Estimates for ideal, clean interfaces

| Formula | Theory | Remark | Result |
|---|---|---|---|
| Pnma YAlO3(100) on R-3c LaAlO3(10-14) | ML-estimated r2SCAN+rVV10 | - | separation work 3.99 J m-2 |
| Pm-3m SrTl(111) on Fm-3m ThP(100) | ML-estimated r2SCAN+rVV10 | - | separation work 1.14 J m-2 |
| rock-salt ThP(100) on rhombohedral NaTlO2(10-14) | ML-estimated r2SCAN+rVV10 | this method failed a lab check: work of separation | separation work 2.89 J m-2 |
| cubic RuAl(110) on monoclinic ZrS3(001) | ML-estimated r2SCAN+rVV10 | this method failed a lab check: work of separation | separation work 1.7 J m-2 |
| orthorhombic NiGe(011) on orthorhombic AlGaN2(010) [wurtzite (10-10)] | ML-estimated r2SCAN+rVV10 | this method failed a lab check: work of separation | separation work 1.56 J m-2 |
| Fm-3m Pt(111) on Fdd2 PdF4(110) | ML-estimated r2SCAN+rVV10 | this method failed a lab check: work of separation | separation work 1.39 J m-2 |
| orthorhombic Hf3AlN(001) on GaSe(0001) [P6_3/mmc] | ML-estimated r2SCAN+rVV10 | this method failed a lab check: work of separation | separation work 1.16 J m-2 |
| tetragonal Cr5B3(112) on hexagonal Hf(10-10) | ML-estimated r2SCAN+rVV10 | - | separation work 4.96 J m-2 |
| trigonal Er2O2Se(0001) on anti-Ruddlesden-Popper Ca4P2O(110) | ML-estimated r2SCAN+rVV10 | - | separation work 0.64 J m-2 |
| P6/mmm AlB2(0001) on Fm-3m PrH2(111) | ML-estimated r2SCAN+rVV10 | - | separation work 2.36 J m-2 |
| C49 ZrSi2(010) on rock-salt KI(100) | ML-estimated r2SCAN+rVV10 | this method failed a lab check: work of separation | separation work 0.54 J m-2 |
| hexagonal LiPd(10-10) on cubic NiAl(110) | ML-estimated r2SCAN+rVV10 | - | separation work 3.53 J m-2 |
| Cmcm YGe3(010) on Pm-3m ZrRu(110) | ML-estimated r2SCAN+rVV10 | - | separation work 3.73 J m-2 |
| Nb(110) deposited on zircon-structured ZrSiO4(101) | ML-estimated r2SCAN+rVV10 | this method failed a lab check: a work of adhesion's change between two substrates | ideal work of separation (W_sep) 1.79 J m-2 |
| Pa-3 PtP2(110) on I4/m Ba2CaWO6(112) | ML-estimated r2SCAN+rVV10 | - | separation work 1.7 J m-2 |
| orthorhombic CrB(010) on hexagonal LaZn5(10-10) | ML-estimated r2SCAN+rVV10 | - | separation work 3.68 J m-2 |
| tetragonal Sn(100) on tetragonal Mn2Au(001) | ML-estimated r2SCAN+rVV10 | - | separation work 2.4 J m-2 |
| CsCl-type ThTe(110) on A15 Nb3Au(110) | ML-estimated r2SCAN+rVV10 | - | separation work 2.77 J m-2 |
| Pmmn RuB2(110) on I-42d MgGeP2(110) | ML-estimated r2SCAN+rVV10 | this method failed a lab check: work of separation | separation work 2.12 J m-2 |
| L12 NbRh3(110) on L21 Co2FeAl(110) | ML-estimated r2SCAN+rVV10 | - | separation work 4.57 J m-2 |
| cubic PtAl(110) on anti-Ruddlesden–Popper Ca4Bi2O(001) | ML-estimated r2SCAN+rVV10 | this method failed a lab check: work of separation | separation work 1.44 J m-2 |
| rock-salt NdN(100) on cubic Cu3NbSe4(100) | ML-estimated r2SCAN+rVV10 | - | separation work 1.22 J m-2 |
| D03 Fe3Si(110) on monoclinic TaS3(10-2) | ML-estimated r2SCAN+rVV10 | - | separation work 1.53 J m-2 |
| F-43m AlSb(110) on Pnma MgB4(101) | ML-estimated r2SCAN+rVV10 | - | separation work 1.47 J m-2 |
| fluorite-type HgF2(100) on tetragonal PbTiO3(210) | ML-estimated r2SCAN+rVV10 | - | separation work 1.6 J m-2 |
| Ir(111) on B-ended Ta2B(001) (CuAl2 structure) | ML-estimated r2SCAN+rVV10 | this method has passed no lab check, and failed one on pairs that react | ideal work of separation (W_sep) 5.24 J m-2 |
| L21 Co2FeAl(111) on fcc Cu(100) | ML-estimated r2SCAN+rVV10 | - | separation work 3.49 J m-2 |
| P213 RuSi(100) on I41/a BaAu2O4(112) | ML-estimated r2SCAN+rVV10 | - | separation work 3.25 J m-2 |
| tetragonal WSi2(101) on cubic TiN(100) | ML-estimated r2SCAN+rVV10 | - | separation work 1.69 J m-2 |
| tetragonal Ba2PbO4(001) on zinc-blende AlSb(100) | ML-estimated r2SCAN+rVV10 | - | separation work 1.73 J m-2 |